Estimates, from a fitted model

For each compound: ML-estimated specific resistance [μΩ-cm]; ML-estimated Debye temperature [K]
gadolinium nickel carbide GdNi3C: 111 307
IrAu2: 9.9 223
niobium hafnium carbide Nb0.25Hf0.75C0.964: 40.4 589
strontium tantalum boride Sr2Ta3B9: 39.1 613
cubic bismuth platinum oxide BiPtO (space group F-43m): 54 210
Y-Pt-Sn compound YPt2Sn: 43.5 237
La-Sn compound LaSn2: 72 218
POs: 98 376